Estimates, from a fitted model

For each compound: ML-estimated atomic volume [Å³]; ML-estimated melting point [K]; ML-estimated Debye temperature [K]; ML-estimated Young's modulus [GPa]
Ni₂H₂Hg₂Se₂O₁₁ = 12.16 936 277 68
BaZnGeS₄ (Ama2) = 25.3 1366 255 51
Al₁.₄Ga₀.₆Te₃ = 31.3 1107 199 41
Tm₂Ni₂O₅ = 11.17 2136 415 200
NaSrZr₂F₁₁ = 13.97 998 313 56
CaO₀.₈₅Se₀.₁₅ = 15.82 2501 522 150
Sc₃ZnN = 16.61 1852 551 210
Cs₂Rb₄Ti₃Br₁₈ = 33.8 796 127 17